Values estimated by a neural network for materials that may not exist (not simulated directly).

Calculations on the cubic Li (100)/orthorhombic Bi2SiO5 (100) interface with ML-r2SCAN+rVV10 (remark: this method failed a lab check) yield an interfacial work of separation of 2.90 J/m². With ML-HSE06 + SOC, we obtain for the Si1−xGex (x = 0.90625)/ZnS1−xTex (x = 0.5625) heterojunction, (001) orientation, at the in-plane lattice constant of GaAs (remark: this method failed a lab check) a CBM of ZnS0.4375Te0.5625 relative to Si0.09375Ge0.90625 of 0.36 eV. With ML-r2SCAN with HSE06 band edges, we obtain for NbPt2 on c-BN(110) (remark: this method failed a lab check) a Schottky barrier to the conduction band of 3.14 eV. Calculations on the (010) facet of C7H8ClNO6 (No. 2) (from the bulk band edges) with ML-HSE06 yield an IP of 7.06 eV.